Neural-network predictions

rhombohedral In$_2$ScS$_4$ (R$\bar{3}$m, #166) by ML-r2SCAN+rVV10 => density ρ 3.99 g/cm3
tetragonal ZrCrAsO$_6$ (P4$_2$nm, #102) by ML-r2SCAN+U => density ρ 5.52 g/cm3
monoclinic CrK$_3$Cl$_6$ (P2$_1$/c, #14) by ML-r2SCAN+U+rVV10 => density ρ 2.32 g/cm3
Y2WO5(O2) (I213) by ML-r2SCAN+rVV10 => density ρ 5.66 g/cm3
monoclinic GaMn$_3$Cl$_4$ (Cm, #8) by ML-r2SCAN+rVV10 => density ρ 3.07 g/cm3
trigonal TaSc$_2$FeS$_6$ (P$\bar{3}$1m, #162) by ML-r2SCAN+rVV10 => density ρ 4.45 g/cm3
orthorhombic La$_9$B$_3$C$_6$I$_5$ (Pmmn, #59) by ML-r2SCAN+D4 => density ρ 5.83 g/cm3
orthorhombic Zn$_2$Ta$_4$SiB (Cmm2, #35) by ML-r2SCAN => density ρ 12.7 g/cm3
monoclinic ZrPbSe (P2$_1$/c, #14) by ML-r2SCAN => density ρ 8.55 g/cm3
orthorhombic VTaSr$_4$S$_8$ (Cmmm, #65) by ML-r2SCAN+U => density ρ 4.15 g/cm3
hexagonal Lu$_2$Ra$_3$O$_5$S (P6$_3$/mcm, #193) by ML-r2SCAN => density ρ 8.47 g/cm3
rhombohedral Ga$_4$Al$_4$Ti$_8$Sc$_3$Hf$_2$ (R$\bar{3}$, #148) by ML-r2SCAN => density ρ 5.57 g/cm3